Output of a DFT surrogate (not simulated directly).

| Crystal | Method | Remark | Dielectric constant κ (static) |
|---|---|---|---|
| a-Y0.85Si0.15O1.57 | ML-r2SCAN | a learned potential made the glass | 16.5 |
| amorphous silicon aluminum oxynitride (Al/(Si+Al) = 0.08, N/(N+O) = 0.76) | ML-r2SCAN | a learned potential made the glass | 7.8 |
| a-W0.76Zr0.24O2.76 | ML-r2SCAN | a learned potential made the glass | 11.8 |
| a-Si0.8Al0.12B0.08O1.9 | ML-r2SCAN | a learned potential made the glass | 3.99 |
| a-Si0.71Mg0.21Al0.08O1.75 | ML-r2SCAN | a learned potential made the glass | 5.23 |
| a-La0.51Zr0.41Si0.08O1.75 | ML-r2SCAN | a learned potential made the glass | 23.2 |
| amorphous strontium yttrium zinc oxynitride (Y/(Sr+Y+Zn) = 0.27, Zn/(Sr+Y+Zn) = 0.14, N/(N+O) = 0.35) | ML-r2SCAN | a learned potential made the glass | 16.9 |
| amorphous aluminum oxynitride (N/(N+O) = 0.33) | ML-r2SCAN | a learned potential made the glass | 9.1 |
| amorphous Si45Al40Ca15 oxide | ML-r2SCAN | a learned potential made the glass | 6.58 |
| a-Se0.59Sb0.36As0.05 | ML-r2SCAN | a learned potential made the glass | 26.4 |
| a-Hf0.47Zn0.2In0.17Ga0.16O1.64 | ML-r2SCAN | a learned potential made the glass | 16.7 |
| amorphous Bi87Fe13 oxide | ML-r2SCAN | a learned potential made the glass | 24.7 |